According to ML-r2SCAN+rVV10, the B-terminated NbB₂(0001)/Ga(010) interface (remark: this method failed a lab check) has a work of separation of 2.4 J/m2. At the ML-r2SCAN+rVV10 level, the W₂C(101)/Ag(111) interface (remark: this method failed a lab check) shows a work of separation of 2.5 J/m2. According to ML-r2SCAN+rVV10, the TaN-terminated tungsten carbide-structured TaN(10−11)/Pt₃Sn(111) interface (remark: this method failed a lab check) has a work of separation of 3.3 J/m2. According to ML-r2SCAN+rVV10, the zinc blende-structured SiC(110)/Tl(0001) interface (remark: this method failed a lab check) has a work of separation of 1.3 J/m2. At the ML-r2SCAN+rVV10 level, the BaO(001)/Ba(110) interface (remark: this method failed a lab check) shows a work of separation of 0.5 J/m2. According to ML-r2SCAN+rVV10, the SrF₂(110)/Ni(001) interface (remark: this method failed a lab check) has a work of separation of 0.6 J/m2. According to ML-r2SCAN+rVV10, the Sr-terminated SrZrO₃(101)/RuAl(110) interface (remark: this method failed a lab check) has a work of separation of 1.1 J/m2. According to ML-r2SCAN+rVV10, the Sr-terminated SrMoO₃(001)/Cu₃Au(111) interface (remark: this method failed a lab check) has a work of separation of 1.3 J/m2.